Surrogate-model predictions

Q: What does estimated HSE06 hybrid DFT give for a Mn–Mn defect pair (Mn_Hf–Mnᵢ) in monoclinic hafnium oxide [P2₁/c]?
A: The binding energy (positive if they attract) (between neutral defects) is 3.56 eV.